HfNiRuGa (F-43m) was studied in ML-r2SCAN, where its Pugh ratio (K/G) equals 4.30.
Zr₄InC₂N (#187) was studied in ML-r2SCAN, where its Pugh ratio (K/G) equals 1.44.